Output of a DFT surrogate for known or invented materials (not simulated directly)

According to ML-r2SCAN+rVV10, amorphous silicon aluminum calcium oxynitride (Si₀.₆₉Al₀.₂Ca₀.₁₁O₀.₉₅₂N₀.₅₅₉) (remark: a learned potential made the glass) has a density of 2.79 g/cm³. According to ML-r2SCAN, BaMgNi2As2 (P63/mmc) has a shear modulus of 40.0 GPa. According to ML-r2SCAN, Ho₂Gd₂SiSO₇ (Pbcm) has an electronic permittivity of 4.48. According to ML-r2SCAN, CuFe(111) surface (Pm3̄m) has a work function of 4.38 eV.